Rough figures, taken from calculations and perturbed at random

{"compound": "polar orthorhombic HfO2", "system": "Ti on Hf's site next to interstitial O", "method": "approximate HSE06", "position of the -2/-3 level above the VBM [eV]": 4.13}
{"compound": "monoclinic ZrO2", "system": "Ga on the Zr site paired with a Hf atom occupying a Zr site", "method": "approximate HSE06", "remark": "the host may rearrange around Ga_Zr–Hf_Zr(+1)", "E(+1/0) − E_VBM [eV]": 0.79}
{"compound": "4H-SiC", "system": "substitutional Be on the Si sublattice", "method": "approximate HSE06", "-1/-2 thermodynamic level (from VBM) [eV]": 1}